All results below come from a machine-learned surrogate that estimates what the named method would give; none is a calculation or measurement. Some random noise has been added.

Density functional theory with surrogate r2SCAN+rVV10 puts the relaxed separation energy per unit area for the Ag(111)-on-β-YF3-type YF3(001) interface carrying C at a coverage of 0.58 ML (remark: this method failed a lab check: a work of adhesion's change between two substrates) at 0.40 J/m².
Our surrogate r2SCAN estimate of the work of adhesion (energy per area to part the interface into relaxed surfaces, leaving the impurity where the energy is lower) for the Sn(100)-on-4H-type SiC(11-20) interface carrying F at a dose of 8.4e14 cm^-2 (remark: not checked against measurements) is 1.2 J/m2.
For the interfacial work of separation of Pt3Sn(111) deposited over an amount of Cl equivalent to 0.25 ML on fluorite-type CaF2(111) (remark: not checked against measurements), surrogate r2SCAN yields 0.23 J/m².
For TaN(10-11) (ε-TaN structure) covered first with 0.50 ML of C and then with Sn(100) (remark: this method has passed no lab check, and failed one on pairs that react), the work of separation after relaxation expected from surrogate r2SCAN+rVV10 is 1.4 J/m².
For an overlayer of CuAu(101) on LiF(001) (rock salt structure) with Cr at 7.6 atoms per nm² at the buried interface (remark: this method failed a lab check: a work of adhesion's change between two substrates), the impurity-modified work of separation expected from surrogate r2SCAN+rVV10 is 0.7 J/m².
The pairing energy (isolated neutral defects minus neutral pair, positive if bound) for an interstitial Cl atom with vanadium at an interstitial site as its nearest neighbour in quartz-type GeO2, according to surrogate HSE06, is about 4.2 eV.
For C at a site normally held by Si at the PdCu3/SiGe(110) interface (remark: an idealized interface), the dopant segregation energy (positive if the dopant prefers the semiconductor interior to every interface site) expected from surrogate r2SCAN is -0.06 eV.
If you need the segregation energy per dopant atom for W at an interstitial site at the interface that Si(110) forms with ZrSi2 (remark: an idealized interface), surrogate r2SCAN gives about -2.56 eV.
The short answer is that the surrogate HSE06 binding energy (separated minus paired, all defects neutral) for the Co_i defect and a single Na atom replacing Ga side by side in zinc-blende GaAs is 1.85 eV.
Evaluating the interface segregation energy (lowest-energy interface site minus semiconductor bulk site) for S on a host lattice site at the TiPdGe (relaxed from COD 8102974)/Si(001) interface (remark: an idealized interface) with surrogate r2SCAN gives -2.2 eV.
For reference, the surrogate r2SCAN segregation energy per atom (most stable interface position minus a position inside the semiconductor) for the Mo3Si/Si(110) interface with an interstitial Fe atom (remark: an idealized interface) is -3.35 eV.
